# Estimates from a network trained on simulations for materials that may not exist (not first-principles results)

When Ta6PtSb [Pm-3] is calculated with ML-r2SCAN, the reflectivity for light of wavelength 633 nm is 63.1 %.
When Ru8Pd4NiCuNb6 [#1] is calculated with ML-r2SCAN, the ε_2 at 633 nm is 39.6.
We ran ML-r²SCAN+rVV10 on TaFrO3 [#148] and found that its spacing of the two lowest CBs is 0.24 eV.
We ran ML-r2SCAN on Pd2YSi2 [#139] and found that its ε″ (interband, 1.25 eV) is 20.3.